{"formula": "a-Ga–Ge–Te (17 at.% Ga, 43 at.% Ge and 40 at.% Te)", "xc": "ML-r2SCAN+D3", "remark": "a learned potential made the glass", "per-atom formation energy [eV/atom]": -0.05}
{"formula": "C13H8Cl3TaO", "sg": "P-1, triclinic", "xc": "ML-r2SCAN+rVV10", "electron band mass [m_e]": 7.8}
{"formula": "Cd(0001)/1L MoSSe (Se side down)", "xc": "ML-r2SCAN+rVV10", "unrelaxed work of adhesion [J/m²]": 0.46}
{"formula": "a-Y0.61Ga0.31Si0.08Ox", "xc": "ML-r²SCAN", "remark": "a learned potential made the glass", "static relative permittivity": 15.3}
{"formula": "InPt3La2", "sg": "R-3m, rhombohedral", "xc": "ML-r²SCAN", "enthalpy of formation [eV/atom]": -1.06}
{"formula": "CdIn4As4S", "sg": "R3m", "case": "Hf on In's site, in the growth that favours it most", "xc": "ML-r2SCAN+rVV10 with HSE06 band edges", "remark": "further charges may be stable", "formation energy ΔEf with the Fermi level at the center of the bandgap [eV]": 1.30}
{"formula": "WZn2O4", "sg": "C2/c, monoclinic", "case": "Al_Zn", "xc": "ML-r2SCAN with HSE06 band edges", "remark": "further charges may be stable", "donor level (+/0) above Ev [eV]": 1.15}
{"formula": "MgAg on Si(110)", "xc": "ML-r²SCAN", "interfacial energy σ [J/m²]": 0.89}
{"formula": "amorphous Ge oxynitride with 5% N", "xc": "ML-r²SCAN", "remark": "a learned potential made the glass", "estimated electronic gap counting tail states [eV]": 3.29}
{"formula": "GaMo5", "sg": "C2/m, monoclinic", "xc": "ML-r²SCAN", "enthalpy of formation [eV/atom]": -0.02}
{"formula": "(210)-oriented PtCaO3 surface", "sg": "P21/m, monoclinic", "case": "from the bulk band edges", "xc": "ML-r²SCAN", "ionization energy [eV]": 5.14}
{"formula": "hexagonal Pm(0001)/orthorhombic Sr3GeO(100) stack", "xc": "ML-r2SCAN+rVV10 with HSE06 band edges", "remark": "this method failed a lab check; 4f levels left out", "electron barrier height [eV]": 0.52}
{"formula": "Ti2Sr2Rb2O7", "sg": "Pc, monoclinic", "xc": "ML-HSE", "estimated bandgap energy [eV]": 4.34}
{"formula": "Mg2P2O7·2H2O", "sg": "P-1, triclinic", "case": "Cl_O", "xc": "ML-r2SCAN with HSE06 band edges", "remark": "further charges may be stable", "donor level (+/0) above Ev [eV]": 4.71}
{"formula": "Ni2Ga3 on AlSb(001)", "xc": "ML-r2SCAN with HSE06 band edges", "remark": "this method failed a lab check", "electron barrier height [eV]": 0.95}
{"formula": "amorphous Al24Ge15As6Se55", "xc": "ML-r2SCAN+D3", "remark": "a learned potential made the glass", "per-atom formation energy [eV/atom]": -0.59}
{"formula": "Cd2GeSiP4", "sg": "I-4, tetragonal", "case": "v_P", "xc": "ML-HSE", "remark": "further charges may be stable", "acceptor level (0/−) above Ev [eV]": 1.00}
{"formula": "YInGeTe2Se2", "sg": "Imma", "xc": "ML-HSE", "estimated bandgap energy [eV]": 0.27}
{"formula": "HgAg2SiSe2S2", "sg": "Pc, monoclinic", "xc": "ML-G0W0 with spin-orbit coupling", "estimated bandgap energy [eV]": 1.57}
{"formula": "amorphous Hf75Si25 oxynitride with 48% N", "xc": "ML-r2SCAN+rVV10", "remark": "a learned potential made the glass", "Young's modulus [GPa]": 158}
{"formula": "CoAlTc2", "sg": "F-43m, cubic", "xc": "ML-r²SCAN", "enthalpy of formation [eV/atom]": -0.22}
{"formula": "ZrIr3 on diamond(110)", "xc": "ML-r²SCAN", "interfacial energy σ [J/m²]": 4.16}
{"formula": "Nb6NiC5", "sg": "P4/mmm, tetragonal", "xc": "ML-r²SCAN", "bulk resistivity at room temperature [uOhm cm]": 56}
{"formula": "HgSrP", "sg": "P63/mmc, hexagonal", "xc": "ML-r²SCAN", "remark": "without LO-TO splitting", "highest optical phonon frequency at Γ [cm-1]": 240}
{"formula": "a-Sn–Se–S (10 at.% Sn, 71 at.% Se and 19 at.% S)", "xc": "ML-r2SCAN with HSE06's shift", "remark": "a learned potential made the glass; this method failed a lab check", "estimated Tauc bandgap Eg [eV]": 1.46}
{"formula": "Ga2B", "sg": "I4/mmm, tetragonal", "xc": "ML-r²SCAN", "Drude plasma frequency [eV]": 8.81}
{"formula": "Cr solute in W at 500 K", "xc": "ML-r²SCAN", "free energy change per solute atom on segregation from the bulk to grain boundaries [eV]": -0.65}
{"formula": "Rh6Ni2Cu3La8Ca2", "sg": "I-4m2, tetragonal", "xc": "ML-PBEsol with spin–orbit coupling", "bulk resistivity at room temperature [uOhm cm]": 75}
{"formula": "Cd2SiAs4", "sg": "Pnma, orthorhombic", "case": "v_As, defect formation energy minimized over growth conditions", "xc": "ML-r2SCAN with HSE06 band edges", "remark": "further charges may be stable", "formation energy ΔEf with the Fermi level at the center of the bandgap [eV]": 1.65}
{"formula": "cubic TiNiSn(100) on a cubic NiAl(110) substrate, coincidence cell 3", "xc": "ML-r2SCAN+rVV10", "remark": "this method failed a lab check", "interfacial work of separation [J/m²]": 2.91}
{"formula": "Cd0.3125Mg0.6875S0.5625Te0.4375/CdS heterojunction on a (001) InP substrate", "xc": "ML-HSE06 with spin–orbit coupling", "remark": "this method failed a lab check", "barrier height for electrons going from Cd0.3125Mg0.6875S0.5625Te0.4375 to CdS [eV]": -0.98}
{"formula": "KLiSb2Mo3Se5", "sg": "P-1, triclinic", "xc": "ML-r²SCAN", "bulk elastic modulus [GPa]": 39.7}